At the ML-DFT (r2SCAN) level, ordered Ba2Si0.5Ge0.5B2O7 in C2 shows a largest energy harvesting figure of merit e31,f²/ε of 1.38 GPa.

According to ML-DFT (r2SCAN), YMg3Zn16Rh20 in P4/mmm has a net magnetization of 0.001 μB/atom.

At the ML-DFT (r2SCAN) level, Sr2Pt4Sn3As in P-4m2 shows a lowest of the three principal unscreened plasma energies of 2.07 eV.

At the ML-DFT (r2SCAN) level, CaInBS4 in Cmcm shows a largest phonon band gap of 146 cm^-1.

At the ML-r2SCAN+U shifted to the HSE06 gap level, Rb10La2Y3I25 in C2/m shows a refractive-index anisotropy at 589 nm of 0.0132.

According to ML-r2SCAN+rVV10 shifted to the HSE06 gap, Sr4LaAsSe4 in I4/m has an α_dir(589 nm) of 3.9 per μm.

At the ML-hybrid DFT (HSE06) level, the (0001) ScInW2O8 surface in P-3m1 (from the bulk band edges) shows an E_vac − E_CBM of 3.19 eV.

According to ML-r2SCAN + spin-orbit coupling, Bi2AlTe4I in C2/m has a spin splitting ΔCB of 0.0 meV.

At the ML-r2SCAN+rVV10 level, tetragonal TaP(101) on a hexagonal Hf(0001) substrate, lattice match 2 shows a contact potential difference of 0.30 eV.

At the ML-DFT (r2SCAN) level, Fe2Rh2Pt in P-3m1 shows a ħω_p (max) of 5.98 eV.

According to ML-DFT (r2SCAN), Mn3Fe21Rh56 in Pc has a shear sound velocity of 3.10 km s⁻¹.

According to ML-DFT (r2SCAN), Cs2BeO2 in P2_1/c has a vib. free energy (600 K) of -136 meV atom⁻¹.